Estimated by a model fitted to DFT

wurtzite BeO, nearest-neighbor pair of N at an O site and substitutional F on the O sublattice; estimated HSE06; pair binding energy at total charge 0 0.99 eV
HfO2 [Pca21], nearest-neighbour pair of Mo substituting for Hf and the La_Hf substitutional defect; estimated HSE06 (remark: shallow levels aren't counted); depth of the 0/-1 level below the CBM 2.66 eV
silicon, 1NN complex of the Si interstitial with an extra Be atom between lattice sites; ML-predicted HSE06; pair binding energy (Be_i(0) + Si_i(+2) → Be_i–Si_i(+2)) 1.7 eV
bixbyite Y2O3, P occupying one O site directly beside the V_O defect; ML-estimated HSE06; fixed-charge binding energy for P_O(-1) + v_O(-1) → P_O–v_O(-2) 0.18 eV